At the ML-r2SCAN level, Sc2AgSn in P21/m shows an interband ε2 (0.5 eV) of 39.5.

According to ML-r2SCAN, BaScMgAg in F-43m has an interband ε2 (0.5 eV) of 67.

At the ML-r2SCAN level, Ag2Zn3Ga3 in C2/m shows an interband ε2 (0.5 eV) of 107.

At the ML-r2SCAN level, ErRu2GeSb in I4mm shows an interband ε2 (0.5 eV) of 24.0.

At the ML-r2SCAN level, YCoTl in R-3 shows an interband ε2 (0.5 eV) of 48.

At the ML-r2SCAN level, AuSn5Ge4 in I4/mmm shows an interband ε2 (0.5 eV) of 129.

At the ML-r2SCAN level, Sc2Al5Ga4Fe2P2Ir5 in P4/mbm shows an interband ε2 (0.5 eV) of 38.7.

According to ML-r2SCAN, Ti6NbFe6Co5Ag2 in R3m has an interband ε2 (0.5 eV) of 68.

At the ML-r2SCAN level, SrYInAg2Pd2 in Fm-3m shows an interband ε2 (0.5 eV) of 75.

According to ML-r2SCAN, LaPd4Pb8 in I4/mmm has an interband ε2 (0.5 eV) of 103.

According to ML-r²SCAN+rVV10, Sr4SbO2S in P2/m has an interband ε2 (0.5 eV) of 2.94.

According to ML-r2SCAN, Nb4AuYN2 in P-6m2 has an interband ε2 (0.5 eV) of 58.

At the ML-r2SCAN level, MgSc2Sn in P4/mmm shows an interband ε2 (0.5 eV) of 34.2.

At the ML-r2SCAN level, ScNiB4 in I4/mmm shows an interband ε2 (0.5 eV) of 47.

According to ML-r2SCAN, Zr2Ti18V3Ir15 in R3 has an interband ε2 (0.5 eV) of 56.

At the ML-r²SCAN+rVV10 level, La5AuSe4 in P63/mcm shows an interband ε2 (0.5 eV) of 61.

According to ML-r2SCAN, ZrLaTi2 in Cmcm has an interband ε2 (0.5 eV) of 80.

At the ML-r2SCAN level, La4Mg3Ni in P4/mmm shows an interband ε2 (0.5 eV) of 66.

According to ML-r2SCAN, Mo8Hg2C7 in P3m1 has an interband ε2 (0.5 eV) of 62.

According to ML-r2SCAN, Zr2Zn2PdPt in I4mm has an interband ε2 (0.5 eV) of 44.4.

At the ML-r2SCAN level, Sc4PdZn3 in Im-3m shows an interband ε2 (0.5 eV) of 40.5.

According to ML-r2SCAN, RbCu4Sb2 in R-3m has an interband ε2 (0.5 eV) of 12.2.

According to ML-r2SCAN, SrAu9Mn2 in I41/amd has an interband ε2 (0.5 eV) of 110.

At the ML-r2SCAN level, Ag3Cu7Ge4 in C2/m shows an interband ε2 (0.5 eV) of 103.